Output of a DFT surrogate for possibly hypothetical materials (not first-principles results)

ML-GW (G0W0 from r²SCAN) run on Si2SO4F2 (space group No. 15) finished: estimated VBM–CBM gap = 8.81 eV
ML-DFT-HSE06 run on MgPbGeS4 (space group No. 82) finished: estimated VBM–CBM gap = 3.13 eV
ML-DFT-HSE06 run on HgC12S4H8F2 (space group No. 15) finished: estimated VBM–CBM gap = 3.28 eV
ML-HSEsol run on TmLaP2S2 (space group No. 62) (remark: 4f levels left out) finished: estimated VBM–CBM gap = 0.65 eV
ML-DFT-HSE06 run on Cr2MnSe3S (space group No. 8) finished: estimated VBM–CBM gap = 1.44 eV
ML-DFT-HSE06 run on BiI3Br6 (space group P21/c) finished: estimated VBM–CBM gap = 2.54 eV
ML-DFT-HSE06 run on La2ScRuAs2O2 (space group P-4m2) finished: estimated VBM–CBM gap = 0.00 eV
ML-DFT-HSE06 run on SnZnB2O6 (space group No. 13) finished: estimated VBM–CBM gap = 4.98 eV
ML-DFT-HSE06 run on ZrSc3O (space group No. 194) finished: estimated VBM–CBM gap = 0.00 eV
ML-DFT-HSE06 run on Cd3V2Nb2Sr4O18 (space group No. 2) finished: estimated VBM–CBM gap = 3.88 eV
ML-DFT-HSE06 run on AuCs3S2 (space group No. 167) finished: estimated VBM–CBM gap = 3.13 eV
ML-DFT-HSE06 run on Ce2SrRaO6 (space group No. 11) finished: estimated VBM–CBM gap = 4.13 eV